Properties predicted by machine learning

orthorhombic GaLuO3 (Pnma, #62), (121) surface plane, from the bulk band edges | ML-HSE06 hybrid DFT | IP 8.2 eV
cubic CdRaSi3O6 (F-43m, #216), (110) surface plane, from the bulk band edges | ML-r2SCAN meta-GGA | IP 4.7 eV
orthorhombic Sr2GeS4 (Pnma, #62), (001) surface plane, from the bulk band edges | ML-r2SCAN meta-GGA | IP 5.3 eV
tetragonal NbLi3O4 (I4/mmm, #139), (112) surface plane, from the bulk band edges | ML-HSE06 hybrid DFT | IP 6.7 eV
triclinic CaCoC2O6 (P-1, #2), (101) surface plane, from the bulk band edges | ML-r²SCAN+U | IP 6.2 eV
tetragonal Ba3SiO5 (P4/nmm, #129), (100) surface plane, from the bulk band edges | ML-r2SCAN meta-GGA | IP 3.0 eV
monoclinic Fe7Cu2O11 (C2/m, #12), (001) surface plane, from the bulk band edges | ML-r2SCAN meta-GGA | IP 4.9 eV
orthorhombic LiCs2Cl3 (Pnma, #62), (001) surface plane, from the bulk band edges | ML-HSE06 hybrid DFT | IP 6.6 eV
tetragonal SrRbSb (P4/nmm, #129), (102) surface plane, from the bulk band edges | ML-HSE06 hybrid DFT | IP 3.2 eV
NaGd15Ti15PO48 (P1), (-111) surface, from the bulk band edges | ML-r²SCAN+U | IP 3.4 eV
orthorhombic Y5Ce15Na4S32 (F222, #22), (013) surface plane, from the bulk band edges | ML-HSE06 hybrid DFT | IP 5.0 eV
cubic Al4SiS8 (F-43m, #216), (311) surface plane, from the bulk band edges | ML-r2SCAN meta-GGA | IP 6.5 eV
orthorhombic Ag3PTe4 (Pmn21, #31), (123) surface plane, from the bulk band edges | ML-r²SCAN+rVV10 | IP 5.1 eV
monoclinic Ag2Zn2BaSb2CO9 (C2/m, #12), (20-1) surface plane, from the bulk band edges | ML-HSE06 hybrid DFT | IP 5.9 eV
triclinic In7Bi8LuO24 (P1, #1), (1-10) surface plane, from the bulk band edges | ML-HSE06 hybrid DFT | IP 6.3 eV
triclinic BaV2P4O14 (P-1, #2), (010) surface plane, from the bulk band edges | ML-HSE06 hybrid DFT | IP 6.7 eV
triclinic C8H8N18O8 (P-1, #2), (01-1) surface plane, from the bulk band edges | ML-HSE06 hybrid DFT | IP 7.6 eV
C2H6MnO6S (Fddd), (103) surface, from the bulk band edges | ML-r2SCAN meta-GGA | IP 5.9 eV
tetragonal WCaO4 (I41/amd, #141), (110) surface plane, from the bulk band edges | ML-r2SCAN meta-GGA | IP 8.3 eV
SrTlAsO (P63mc), (10-10) surface, from the bulk band edges | ML-HSE06 hybrid DFT | IP 4.2 eV
tetragonal V2MnAg2O7 (P-421m, #113), (100) surface plane, from the bulk band edges | ML-r2SCAN meta-GGA | IP 5.9 eV
cubic AlOsCoTi (F-43m, #216), (110) surface plane, from the bulk band edges | ML-HSE06 hybrid DFT | IP 4.7 eV
trigonal RhLiS2 (P-3m1, #164), (0001) surface plane, from the bulk band edges | ML-HSE06 hybrid DFT | IP 3.8 eV
Cu2HgSiTe2Se2 (C2), (100) surface, from the bulk band edges | ML-r²SCAN+rVV10 | IP 4.6 eV
tetragonal ordered BeSe0.5Te0.5 (I-42d, #122), (110) surface plane, from the bulk band edges | ML-r2SCAN meta-GGA | IP 5.6 eV
tetragonal NiMgO2 (I-42d, #122), (102) surface plane, from the bulk band edges | ML-r2SCAN meta-GGA | IP 5.1 eV
langbeinite-type Zr2Ba2Si3O12, (111) surface plane, from the bulk band edges | ML-r2SCAN meta-GGA | IP 6.4 eV
YMoO4 (P21/c), (001) surface, from the bulk band edges | ML-HSE06 hybrid DFT | IP 5.6 eV
monoclinic C14H16Hg2F6N6O8S2 (C2/m, #12), (100) surface plane, from the bulk band edges | ML-HSE06 hybrid DFT | IP 6.7 eV
InTaO4 (P2/c), (010) surface, from the bulk band edges | ML-HSE06 hybrid DFT | IP 8.0 eV
Tb2Ti2O5Se2 (I4/mmm), (001) surface, from the bulk band edges | ML-r2SCAN meta-GGA (remark: 4f levels left out) | IP 6.2 eV
Ga2GeAs4 (Pnma), (100) surface, from the bulk band edges | ML-r2SCAN meta-GGA | IP 5.0 eV